Q: What does ML-r2SCAN+rVV10 give for KNO3(11-20) [R3m]/CsO(011) [Immm] (remark: this method failed a lab check)?
A: The work of separation is 0.23 J/m2.

Task: estimate the ML-r2SCAN+rVV10 result for TeO2(110) [P41212]/InSe(0001) [P63/mmc] (remark: this method failed a lab check).
Answer: work of separation 0.22 J/m2

Task: estimate the ML-r2SCAN+rVV10 result for NbN(10-11) [P-6m2]/SnWO4(100) [Pnna] (remark: this method failed a lab check).
Answer: work of separation 2.62 J/m2

Q: What does ML-r2SCAN+rVV10 give for MgAg(111) [Pm-3m]/ZnO(11-20) [P63mc] (remark: this method failed a lab check)?
A: The work of separation is 1.71 J/m2.

Q: What does ML-r2SCAN+rVV10 give for Fm-3m YB12(110) on P-3m1 La2O2S(0001) (remark: this method failed a lab check)?
A: The work of separation is 1.80 J/m2.

Q: What does ML-r2SCAN+rVV10 give for Pnma PtSi(100) on P-421m BaSe3(100) (remark: this method failed a lab check)?
A: The work of separation is 1.46 J/m2.

Q: What does ML-r2SCAN+rVV10 give for PtAs2(100) [Pa-3]/MnPt(001) [P4/mmm], coincidence cell 4 (remark: this method failed a lab check)?
A: The work of separation is 2.93 J/m2.

Q: What does ML-r2SCAN+rVV10 give for P6/mmm TaB2(10-11) on Fm-3m ThO2(111) (remark: this method failed a lab check)?
A: The work of separation is 1.20 J/m2.

Q: What does ML-r2SCAN+rVV10 give for MoC(11-20) [P-6m2]/CdMgTe2(100) [P-4m2] [zincblende (110)] (remark: this method failed a lab check)?
A: The work of separation is 1.56 J/m2.

Q: What does ML-r2SCAN+rVV10 give for ZnAl2S4(110) [Fd-3m]/Sr4As2O(001) [I4/mmm] (remark: this method failed a lab check)?
A: The work of separation is 0.77 J/m2.

Task: estimate the ML-r2SCAN+rVV10 result for RhF3(01-12) [R-3c]/GeO2(10-10) [P3121] (remark: this method failed a lab check).
Answer: work of separation 2.36 J/m2

Q: What does ML-r2SCAN+rVV10 give for CdP2(100) [Pna21]/SiO2(10-10) [P3221] (remark: this method failed a lab check)?
A: The work of separation is 1.39 J/m2.

Q: What does ML-r2SCAN+rVV10 give for MoTe2(0001) [P63/mmc]/AlGa3N4(010) [Cm] [wurtzite (11-20)] (remark: this method failed a lab check)?
A: The work of separation is 0.41 J/m2.

Task: estimate the ML-r2SCAN+rVV10 result for P-4m2 CdZnTe2(100) [zincblende (110)] on Pnnm RuP2(101) (remark: this method failed a lab check).
Answer: work of separation 1.12 J/m2

Q: What does ML-r2SCAN+rVV10 give for ZnTe(100) [F-43m]/Cu2ZnGeS4(110) [I-42m] (remark: this method failed a lab check)?
A: The work of separation is 0.68 J/m2.

Q: What does ML-r2SCAN+rVV10 give for I41/amd Sn(101) on R-3m SnSb2Te4(0001) (remark: this method failed a lab check)?
A: The work of separation is 0.44 J/m2.

Q: What does ML-r2SCAN+rVV10 give for ZnSnSb2(110) [I-42d]/ZnO(10-10) [P63mc] (remark: this method failed a lab check)?
A: The work of separation is 0.88 J/m2.

Task: estimate the ML-r2SCAN+rVV10 result for KF(100) [Fm-3m]/NdSb(100) [Fm-3m] (remark: this method failed a lab check).
Answer: work of separation 0.42 J/m2

Task: estimate the ML-r2SCAN+rVV10 result for R3m MoS2(0001) on I4/mcm CoSn2(110) (remark: this method failed a lab check).
Answer: work of separation 0.47 J/m2

Q: What does ML-r2SCAN+rVV10 give for Cd(0001) [P63/mmc]/ScAlN2(100) [Pmc21] [wurtzite (11-20)] (remark: this method failed a lab check)?
A: The work of separation is 1.10 J/m2.

Q: What does ML-r2SCAN+rVV10 give for Pt2Si3(0001) [P63/mmc]/PbI2(0001) [P63mc] [4H polytype] (remark: this method failed a lab check)?
A: The work of separation is 0.36 J/m2.

Task: estimate the ML-r2SCAN+rVV10 result for WC(10-10) [P-6m2]/V(110) [Im-3m] (remark: this method failed a lab check).
Answer: work of separation 6.66 J/m2

Q: What does ML-r2SCAN+rVV10 give for I4/mcm TiSb2(101) on F-43m BP(111)B (remark: this method failed a lab check)?
A: The work of separation is 1.78 J/m2.

Q: What does ML-r2SCAN+rVV10 give for CaCl2(100) [Pnnm]/Si3N4(11-20) [P63/m] (remark: this method failed a lab check)?
A: The work of separation is 1.28 J/m2.

Q: What does ML-r2SCAN+rVV10 give for RuO2(110) [P42/mnm]/YSe(100) [Fm-3m] (remark: this method failed a lab check)?
A: The work of separation is 3.56 J/m2.

Task: estimate the ML-r2SCAN+rVV10 result for NaF(100) [Fm-3m]/Ge(110) [Fd-3m], coincidence cell 4 (remark: this method failed a lab check).
Answer: work of separation 0.17 J/m2

Task: estimate the ML-r2SCAN+rVV10 result for Pbcn Mo2C(010) on R-3m RbTmO2(0001) (remark: this method failed a lab check).
Answer: work of separation 0.43 J/m2

Task: estimate the ML-r2SCAN+rVV10 result for F-43m LiAlGe(110) on P63/mmc BN(0001) (remark: this method failed a lab check).
Answer: work of separation 0.28 J/m2

Task: estimate the ML-r2SCAN+rVV10 result for ScAlN2(010) [Pmc21] [wurtzite (10-10)]/Ag2ZnSiS4(010) [Pc] (remark: this method failed a lab check).
Answer: work of separation 1.33 J/m2

Q: What does ML-r2SCAN+rVV10 give for FeNi3(110) [Pm-3m]/CuAlS2(110) [I-42d] (remark: this method failed a lab check)?
A: The work of separation is 2.11 J/m2.

Task: estimate the ML-r2SCAN+rVV10 result for P-3m1 SnS2(0001) on P63/mmc Al5C3N(0001) (remark: this method failed a lab check).
Answer: work of separation 0.46 J/m2

Task: estimate the ML-r2SCAN+rVV10 result for Li2O(111) [Fm-3m]/KTbS2(0001) [R-3m], coincidence cell 2 (remark: this method failed a lab check).
Answer: work of separation 0.27 J/m2